Surrogate-model predictions

ML-predicted HSE06 hybrid DFT gives a defect pair of Cl at the O position and S at the O position (Cl(O)–S(O)) in bixbyite indium(III) oxide (Ia-3, cubic) a complex binding energy for Cl(O)⁺ + S(O)²⁺ ⇌ (Cl(O)–S(O))³⁺ (energy cost of separating the pair) of -0.38 eV. ML-estimated HSE06 hybrid DFT predicts that a defect pair of Fe at the Al position and K at the Al position (Fe(Al)–K(Al)) in α-aluminum oxide (R-3c, rhombohedral) has a complex binding energy for Fe(Al)⁰ + K(Al)⁰ ⇌ (Fe(Al)–K(Al))⁰ (energy cost of separating the pair) of 1.04 eV. ML-predicted HSE06 hybrid DFT gives S on O's site next to S on O's site in hexagonal La2O3 (P-3m1) a complex binding energy for E_F at midgap (energy cost of separating the pair) of 0.42 eV. estimated HSE06 hybrid DFT gives a defect pair of Pd at the Si position and an interstitial Be atom (Pd(Si)–Be(i)) in zinc blende SiGe (chemically ordered alloy) a complex binding energy for neutral pair from neutral constituents (energy cost of separating the pair) of 1.05 eV. estimated HSE06 hybrid DFT predicts that Ca on Zr's site next to K on Zr's site in monoclinic ZrO2 (P21/c) has a complex binding energy for neutral pair from neutral constituents (energy cost of separating the pair) of 1.45 eV. ML-estimated HSE06 hybrid DFT gives a defect pair of C at the O position and an O antisite on the Ge site (C(O)–O(Ge)) in α-quartz germania (P3_121, trigonal) a complex binding energy for C(O)⁺ + O(Ge)⁰ ⇌ (C(O)–O(Ge))⁺ (energy cost of separating the pair) of 5.07 eV. ML-predicted HSE06 hybrid DFT gives a defect pair of Br at the O position and Te at the O position (Br(O)–Te(O)) in low quartz (silica) a complex binding energy for Br(O)⁺ + Te(O)⁺ ⇌ (Br(O)–Te(O))²⁺ (energy cost of separating the pair) of -0.08 eV. surrogate HSE06 hybrid DFT predicts that a defect pair of Si at the Zn position and a Se vacancy (Si(Zn)–V(Se)) in zinc blende ZnSe (F-43m, cubic) has a complex binding energy for neutral pair from neutral constituents (energy cost of separating the pair) of 1.51 eV. ML-estimated HSE06 hybrid DFT gives a defect pair of S at the O position and an interstitial H atom (S(O)–H(i)) in cubic copper(I) oxide (Pn-3m, cubic) a complex binding energy for neutral pair from neutral constituents (energy cost of separating the pair) of -0.06 eV. estimated HSE06 hybrid DFT gives a defect pair of Sn at the Ga position and an interstitial C atom (Sn(Ga)–C(i)) in wurtzite gallium nitride a complex binding energy for Sn(Ga)⁺ + C(i)²⁺ ⇌ (Sn(Ga)–C(i))³⁺ (energy cost of separating the pair) of -1.15 eV. estimated HSE06 hybrid DFT gives a defect pair of Ag at the Zn position and Cd at the In position (Ag(Zn)–Cd(In)) in monoclinic IGZO (P2/m, monoclinic) (chemically ordered alloy) a complex binding energy for Ag(Zn)⁺ + Cd(In)⁰ ⇌ (Ag(Zn)–Cd(In))⁺ (energy cost of separating the pair) of 0.22 eV. surrogate HSE06 hybrid DFT predicts that a defect pair of Mg at the Zn position and Ti at the Zn position (Mg(Zn)–Ti(Zn)) in wurtzite zinc oxide has a complex binding energy for E_F at the VBM (energy cost of separating the pair) of 0.03 eV. surrogate HSE06 hybrid DFT predicts that Mo on W's site next to Ta on W's site in 2H-WS2 (P63/mmc) has a complex binding energy for Mo(W)⁰ + Ta(W)⁻ ⇌ (Mo(W)–Ta(W))⁻ (energy cost of separating the pair) of -0.16 eV. surrogate HSE06 hybrid DFT gives a defect pair of Al at the Ga position and I at the Sb position (Al(Ga)–I(Sb)) in cubic gallium antimonide a complex binding energy for neutral pair from neutral constituents (energy cost of separating the pair) of 0.28 eV. ML-predicted HSE06 hybrid DFT gives a defect pair of Si at the B position and Zr at the B position (Si(B)–Zr(B)) in cubic boron nitride (F-43m, cubic) a complex binding energy for Si(B)⁺ + Zr(B)⁻ ⇌ (Si(B)–Zr(B))⁰ (energy cost of separating the pair) of 1.35 eV. ML-HSE06 hybrid DFT gives Ag on Sn's site next to F on O's site in alpha-SnO (P4/nmm) a complex binding energy for E_F at the CBM (energy cost of separating the pair) of 0.48 eV. ML-predicted HSE06 hybrid DFT predicts that Ga on Mo's site next to Si on Mo's site in 2H-MoS2 (P63/mmc) has a complex binding energy for E_F at the CBM (energy cost of separating the pair) of -1.13 eV. ML-estimated HSE06 hybrid DFT gives As on Hf's site next to Sr on Hf's site in HfZrO4 (Pc) (an ordered alloy) a complex binding energy for E_F at midgap (energy cost of separating the pair) of 0.83 eV. ML-HSE06 hybrid DFT predicts that a defect pair of an interstitial H atom and an interstitial Na atom (H(i)–Na(i)) in wurtzite aluminum nitride (P6_3mc, hexagonal) has a complex binding energy for H(i)⁻ + Na(i)⁺ ⇌ (H(i)–Na(i))⁰ (energy cost of separating the pair) of 0.93 eV. ML-estimated HSE06 hybrid DFT gives a defect pair of a substitutional Bi dopant and an interstitial Mn atom (Bi(C)–Mn(i)) in cubic diamond (carbon) a complex binding energy for E_F at the CBM (energy cost of separating the pair) of 1.67 eV. ML-estimated HSE06 hybrid DFT gives a defect pair of F at the P position and an interstitial C atom (F(P)–C(i)) in zinc blende gallium phosphide (F-43m, cubic) a complex binding energy for F(P)⁰ + C(i)²⁻ ⇌ (F(P)–C(i))²⁻ (energy cost of separating the pair) of 2.29 eV. estimated HSE06 hybrid DFT gives a defect pair of P at the Al position and an interstitial Na atom (P(Al)–Na(i)) in zinc blende aluminum arsenide a complex binding energy for P(Al)⁺ + Na(i)⁺ ⇌ (P(Al)–Na(i))²⁺ (energy cost of separating the pair) of -0.24 eV. estimated HSE06 hybrid DFT gives a defect pair of Be at the Si position and Te at the N position (Be(Si)–Te(N)) in sinoite (disilicon dinitride oxide) a complex binding energy for neutral pair from neutral constituents (energy cost of separating the pair) of 7.22 eV. ML-HSE06 hybrid DFT gives Ca on Ga's site next to Zn on Ga's site in zinc-blende GaAs (F-43m) a complex binding energy for Ca(Ga)⁻ + Zn(Ga)⁻ + h⁺ ⇌ (Ca(Ga)–Zn(Ga))⁻ (energy cost of separating the pair) of 0 eV.